At the ML-r2SCAN+rVV10 level, amorphous Zn64Te30Zr6 oxide (remark: a learned potential made the glass) shows an E-modulus of 68 GPa.
At the ML-r2SCAN+rVV10 level, non-crystalline Ge₀.₆₁Te₀.₂₂S₀.₁₇ (remark: a learned potential made the glass) shows an E-modulus of 43 GPa.
At the ML-r2SCAN level, amorphous Fe77B16Ti7 (remark: a learned potential made the glass; the modulus is about 15% above a fully relaxed glass's) shows an E-modulus of 159 GPa.
At the ML-r2SCAN+rVV10 level, amorphous Ir74Ti16Ni10 oxide (remark: a learned potential made the glass) shows an E-modulus of 93 GPa.
At the ML-r2SCAN+rVV10 level, non-crystalline W₀.₅₇Hf₀.₃₃Ti₀.₁O₂.₅₇ (remark: a learned potential made the glass) shows an E-modulus of 55 GPa.
According to ML-r2SCAN+rVV10, non-crystalline La₀.₆₆Ti₀.₂₂Zr₀.₀₉Si₀.₀₃O₁.₆₇ (remark: a learned potential made the glass) has an E-modulus of 89 GPa.
At the ML-r2SCAN+rVV10 level, amorphous Al66Sr22Si12 oxide (remark: a learned potential made the glass) shows an E-modulus of 95 GPa.
According to ML-r2SCAN+rVV10, non-crystalline S₀.₇₇Ag₀.₁₈Sb₀.₀₅ (remark: a learned potential made the glass) has an E-modulus of 22 GPa.
At the ML-r2SCAN level, a-Co₀.₇₂B₀.₂₅Hf₀.₀₃ (remark: a learned potential made the glass; the modulus is about 15% above a fully relaxed glass's) shows an E-modulus of 191 GPa.
According to ML-r2SCAN+rVV10, non-crystalline Hf₀.₄Al₀.₃₇Ta₀.₂₃O₁.₉₃ (remark: a learned potential made the glass) has an E-modulus of 137 GPa.
According to ML-r2SCAN+rVV10, amorphous N23H35Ni42 at 2.262 g/cm³ (remark: a learned potential made the glass) has an E-modulus of 128 GPa.
At the ML-r2SCAN+rVV10 level, amorphous As33Te67 (remark: a learned potential made the glass) shows an E-modulus of 19 GPa.
According to ML-r2SCAN, a-Co₀.₇Ti₀.₁₅Zr₀.₁C₀.₀₅ (remark: a learned potential made the glass; the modulus is about 15% above a fully relaxed glass's) has an E-modulus of 139 GPa.
According to ML-r2SCAN+rVV10, amorphous Si66Sr18B16 oxide (remark: a learned potential made the glass) has an E-modulus of 55 GPa.
At the ML-r2SCAN+rVV10 level, non-crystalline Te₀.₅₉As₀.₁₈Ge₀.₁₆P₀.₀₇ (remark: a learned potential made the glass) shows an E-modulus of 21 GPa.
At the ML-r2SCAN+rVV10 level, non-crystalline La₀.₇₂In₀.₂₈Ox (remark: a learned potential made the glass) shows an E-modulus of 80 GPa.
According to ML-r2SCAN, a-Co₀.₇₈Y₀.₁₉B₀.₀₃ (remark: a learned potential made the glass; the modulus is about 15% above a fully relaxed glass's) has an E-modulus of 99 GPa.
According to ML-r2SCAN+rVV10, amorphous Ga19Se4S44Te33 (remark: a learned potential made the glass) has an E-modulus of 24 GPa.
At the ML-r2SCAN level, amorphous Ni89Cu7Fe4 (remark: a learned potential made the glass; the modulus is about 15% above a fully relaxed glass's) shows an E-modulus of 128 GPa.
According to ML-r2SCAN+rVV10, non-crystalline Hf₀.₄₅Lu₀.₂₉Al₀.₂₆O₁.₇₂ (remark: a learned potential made the glass) has an E-modulus of 139 GPa.
At the ML-r2SCAN+rVV10 level, amorphous Hf57Al16Ti15Ta12 oxide (remark: a learned potential made the glass) shows an E-modulus of 140 GPa.
According to ML-r2SCAN+rVV10, non-crystalline Zn₀.₅₁Sn₀.₂₅B₀.₁₆Si₀.₀₈O₁.₄₁ (remark: a learned potential made the glass) has an E-modulus of 97 GPa.
According to ML-r2SCAN+rVV10, amorphous Ge6In11Se58Te25 (remark: a learned potential made the glass) has an E-modulus of 20 GPa.
At the ML-r2SCAN+rVV10 level, amorphous Ge40Si18Se18Te24 (remark: a learned potential made the glass) shows an E-modulus of 37 GPa.
According to ML-r2SCAN+rVV10, non-crystalline hafnium aluminum oxynitride (Al/(Hf+Al) = 0.45, N/(N+O) = 0.21) (remark: a learned potential made the glass) has an E-modulus of 163 GPa.
According to ML-r2SCAN, a-Fe₀.₆₁Hf₀.₂₄Co₀.₁₅ (remark: a learned potential made the glass; the modulus is about 15% above a fully relaxed glass's) has an E-modulus of 132 GPa.
According to ML-r2SCAN+rVV10, non-crystalline silicon tungsten yttrium boron oxynitride (W/(Si+W+Y+B) = 0.37, Y/(Si+W+Y+B) = 0.11, B/(Si+W+Y+B) = 0.09, N/(N+O) = 0.15) (remark: a learned potential made the glass) has an E-modulus of 63 GPa.
At the ML-r2SCAN+rVV10 level, non-crystalline Te₀.₅₃Se₀.₃₆Ge₀.₁₁ (remark: a learned potential made the glass) shows an E-modulus of 17 GPa.
At the ML-r2SCAN+rVV10 level, non-crystalline Ti₀.₃₅Ta₀.₂₈Nb₀.₁₉Bi₀.₁₈O₂.₁₅ (remark: a learned potential made the glass) shows an E-modulus of 87 GPa.
According to ML-r2SCAN+rVV10, non-crystalline Al₀.₈₁Ti₀.₁₉O₁.₅₉ (remark: a learned potential made the glass) has an E-modulus of 157 GPa.
At the ML-r2SCAN+rVV10 level, non-crystalline Nb₀.₉₁Al₀.₀₉O₂.₄₁ (remark: a learned potential made the glass) shows an E-modulus of 66 GPa.
According to ML-r2SCAN+rVV10, amorphous Si52Ta44Al4 oxide (remark: a learned potential made the glass) has an E-modulus of 71 GPa.